formula	space group	system	theory	remark	acceptor ionization energy (0/-) [eV]
ScWN3	P21/m	Sm on W's site	ML-r2SCAN with HSE06 band edges	further charges may be stable; 4f levels left out	0.9
ordered GaSb0.125As0.875	#216	point defect Be_Sb	ML-HSE	further charges may be stable	0.0
YPaO4	#13	point defect V_Pa	ML-HSE	further charges may be stable	1.6
Zn3BeTe4	#215	point defect Li_Be	ML-DD-RSH-CAM	further charges may be stable	0.1
SrBiO2Br	Cmcm	Se on Br's site	ML-r2SCAN with HSE06 band edges	further charges may be stable	1.2
ordered Hg0.5Zn0.5Se	#91	point defect Se_i	ML-HSE	further charges may be stable	1.4
CaO	Fm-3m	Li on Ca's site	ML-DD-RSH-CAM	further charges may be stable	1.7
Bi2Zn3B7N7	#143	point defect Be_B	ML-HSE	further charges may be stable	0.0